Estimated by a model fitted to DFT

At the estimated HSE06 level, the Ge_Si-Li_i complex in quartz (SiO2) (P3221) shows a reaction energy gain for Ge_Si(0) + Li_i(+1) → Ge_Si–Li_i(+1) of 0.02 eV.

At the ML-HSE06 level, Ga on the In site paired with interstitial Co in bixbyite In2O3 shows a charge-conserving binding energy for Ga_In(0) + Co_i(+1) → Ga_In–Co_i(+1) of 0.29 eV.

According to ML-estimated HSE06, As on Si's site next to W on C's site in 3C-SiC (F-43m) has a stabilization energy of the pair in As_Si(+1) + W_C(+1) → As_Si–W_C(+2) of -0.15 eV.

According to surrogate HSE06, the Pd_Si substitutional defect next to an extra Cr atom between lattice sites in Si-I has a complex binding energy for total charge 0 of 1.36 eV.

At the estimated HSE06 level, an Y atom occupying a Ga site beside a Mo_Ga substitution in β-Ga2O3 (remark: shallow levels aren't counted) shows a depth of the +2/+1 level below the CBM of 2.15 eV.

At the ML-estimated HSE06 level, Al on C's site next to interstitial vanadium (V, which isn't a vacancy) in C (Fd-3m) shows a binding energy (positive if they attract) (between neutral defects) of 4.9 eV.

At the ML-predicted HSE06 level, Ag in interstitial configuration in charge state 0 in HfZrO4 (ordered ferroelectric) shows a diffusion barrier of 1.14 eV.

According to ML-HSE06, Ga replacing a La atom paired with Zn in place of one La atom in rhombohedral LaAlO3 (remark: shallow levels aren't counted) has a -3/-4 ionization level above the VBM of 5.32 eV.

At the ML-HSE06 level, the Nb_Ti-Li_i pair in rutile TiO2 shows a neutral binding energy of -0.04 eV.

At the ML-predicted HSE06 level, the nearest-neighbour configuration of a single C atom replacing O and a single Se atom replacing O in wurtzite BeO (P63mc) shows a defect-pair binding energy for C_O(+2) + Se_O(0) → C_O–Se_O(+2) of 1.78 eV.

At the ML-predicted HSE06 level, Be on Ge's site next to N on Ge's site in diamond-cubic Ge (Fd-3m) shows a binding energy for all-neutral constituents of 1.34 eV.

At the surrogate HSE06 level, the W monovacancy immediately neighbouring Re at a site normally held by W in bulk 2H-WS2 (remark: shallow levels aren't counted) shows a position of the -1/-2 level above the VBM of 0.98 eV.

At the surrogate HSE06 level, Re occupying one Sn site adjacent to Zn substituting for Sn in rutile SnO2 (remark: shallow levels aren't counted) shows a transition level for +1/0 relative to the VBM of 2.48 eV.

At the ML-predicted HSE06 level, Be on Ga's site next to a vacancy of Ga in zinc-blende GaP shows a stabilization energy of the pair in Be_Ga(-1) + v_Ga(-3) → Be_Ga–v_Ga(-4) of -1.04 eV.

At the ML-estimated HSE06 level, a Mo_Hf substitution paired with W replacing a Hf atom in polar orthorhombic HfO2 (remark: shallow levels aren't counted) shows a -1/-2 level, VBM-referenced of 4.8 eV.

At the ML-estimated HSE06 level, the O_i defect paired with As occupying one O site at nearest-neighbour distance in monoclinic ZrO2 (P21/c) shows a binding energy (positive if they attract) (between neutral defects) of 2.42 eV.

At the ML-r2SCAN level, Be migration by the interstitial mechanism in ZnTe (F-43m) (zinc-blende, charge +2) shows a migration barrier of 0.52 eV.

According to estimated HSE06, interstitial Cu paired with an extra H atom between lattice sites at nearest-neighbour distance in α-Al2O3 (remark: shallow levels aren't counted) has a +3/+2 thermodynamic level below the CBM of 5.94 eV.

According to ML-estimated HSE06, a silicon atom occupying an oxygen site paired with titanium replacing a zinc atom in wurtzite ZnO (remark: shallow levels aren't counted) has a CBM-referenced depth of ε(+2/+1) of 0.32 eV.

According to ML-predicted HSE06, P on In's site next to interstitial H in CuAu-I ordered InGaAs2 (P-4m2) (an ordered alloy) has a binding energy (positive if they attract) (P_In(0) + H_i(+1) → P_In–H_i(+1)) of 1.17 eV.

At the ML-estimated r2SCAN level, the Be interstitial carrying total charge +2 in Cu2O (cuprite) shows a hopping barrier for long-range diffusion of 0.63 eV.

According to estimated HSE06, lutetium at an yttrium site paired with an extra, interstitial fluorine atom in bixbyite Y2O3 has a binding energy of the pair in charge state +1 of 0.13 eV.

At the ML-HSE06 level, the F_i-Ga_i complex in wurtzite GaN (P63mc) shows a binding energy, neutral complex from neutral partners of 3.63 eV.

According to ML-HSE06, the Fe_Ti-Li_Ti pair in antiferrodistortive SrTiO3 (remark: shallow levels aren't counted) has a transition level above valence band (-2/-4) of 1.24 eV.

According to ML-predicted HSE06, the Mn_Ga-O_As pair in zinc-blende GaAs (F-43m) has a neutral-state association energy of 1.64 eV.

According to surrogate r2SCAN, tellurium migration by the interstitial mechanism in GeO2 (P42/mnm) (rutile, charge 0) has a migration barrier of 0.77 eV.

At the ML-estimated HSE06 level, the Se_Sb-Fe_i pair in cubic GaSb shows a neutral complex dissociation energy of 0.11 eV.

At the ML-HSE06 level, the As_Si-Si_N complex in β-Si3N4 (P63/m) shows a defect-pair binding energy for As_Si(+1) + Si_N(+2) → As_Si–Si_N(+3) of 0.33 eV.

According to estimated r2SCAN, vacancy-mediated Zn_Nb (V_Nb partner) in Nb (bcc) has a migration barrier of 1 eV.

At the estimated HSE06 level, the Sr-on-W substitution directly beside Sn occupying one W site in 2H-WSe2 (P63/mmc) (remark: shallow levels aren't counted) shows a 0/-1 ionization level above the VBM of 0.34 eV.

According to estimated HSE06, the first-neighbour pair formed by S on the N sublattice and the W-on-Al substitution in wurtzite AlN has a stabilization energy of the pair in S_N(+1) + W_Al(-1) → S_N–W_Al(0) of 1.49 eV.

According to surrogate r2SCAN, the S_Te-V_Te pair in the 0 charge state in CdTe (zinc-blende) has a migration barrier of 1.59 eV.